# Machine-learning estimates for real and hypothetical materials (not first-principles results)

Q: What does ML-r2SCAN+rVV10 give for HfScPd<sub>2</sub>Sb<sub>4</sub> (space group No. 10)?
A: The absorption of a small sphere in water (700 to 1350 nm) is 5.12 μm²/μm³.

Q: What does ML-DFT (r2SCAN) give for GaSi (space group No. 62)?
A: The absorption of a small sphere in water (700 to 1350 nm) is 3.09 μm²/μm³.

Q: What does ML-DFT (r2SCAN) give for BaNiSn4 (space group I4mm)?
A: The absorption of a small sphere in water (700 to 1350 nm) is 4.36 μm²/μm³.

Q: What does ML-DFT (r2SCAN) give for LaPdCoSb2 (space group P4/nmm)?
A: The absorption of a small sphere in water (700 to 1350 nm) is 7.84 μm²/μm³.

Q: What does ML-DFT (r2SCAN) give for BaPt2Zr5 (space group Immm)?
A: The absorption of a small sphere in water (700 to 1350 nm) is 4.99 μm²/μm³.

Task: estimate the ML-DFT (r2SCAN) result for GaYGd (space group No. 189).
Answer: absorption of a small sphere in water (700 to 1350 nm) 4.99 μm²/μm³

Q: What does ML-DFT (r2SCAN) give for Al<sub>2</sub>Na<sub>6</sub>Sb (space group No. 71)?
A: The absorption of a small sphere in water (700 to 1350 nm) is 7.61 μm²/μm³.

Task: estimate the ML-DFT (r2SCAN) result for AgAu<sub>2</sub>Ge (space group No. 225).
Answer: absorption of a small sphere in water (700 to 1350 nm) 4.35 μm²/μm³

Task: estimate the ML-DFT (r2SCAN) result for Al<sub>3</sub>Ni<sub>4</sub>Ti (space group No. 166).
Answer: absorption of a small sphere in water (700 to 1350 nm) 6.61 μm²/μm³

Q: What does ML-DFT (r2SCAN) give for Sc4Co2Ga (space group R-3m)?
A: The absorption of a small sphere in water (700 to 1350 nm) is 5.78 μm²/μm³.

Q: What does ML-DFT (r2SCAN) give for In<sub>3</sub>Zn<sub>8</sub>Mg<sub>11</sub>Ba<sub>5</sub> (space group No. 12)?
A: The absorption of a small sphere in water (700 to 1350 nm) is 4.41 μm²/μm³.

Q: What does ML-DFT (r2SCAN) give for Y<sub>4</sub>Lu<sub>4</sub>Fe<sub>6</sub>Sb<sub>8</sub>Pd<sub>5</sub> (space group No. 156)?
A: The absorption of a small sphere in water (700 to 1350 nm) is 4.84 μm²/μm³.

Q: What does ML-DFT (r2SCAN) give for Rh<sub>6</sub>FeY (space group No. 123)?
A: The absorption of a small sphere in water (700 to 1350 nm) is 2.57 μm²/μm³.

Task: estimate the ML-DFT (r2SCAN) result for SrCaPd4Sn2 (space group R-3m).
Answer: absorption of a small sphere in water (700 to 1350 nm) 6.06 μm²/μm³

Q: What does ML-DFT (r2SCAN) give for Mn<sub>3</sub>Ti<sub>9</sub>Zr<sub>2</sub>YC<sub>13</sub> (space group No. 35)?
A: The absorption of a small sphere in water (700 to 1350 nm) is 5.27 μm²/μm³.

Task: estimate the ML-r2SCAN+rVV10 result for MgGe2Se4 (space group R3m).
Answer: absorption of a small sphere in water (700 to 1350 nm) 7.01 μm²/μm³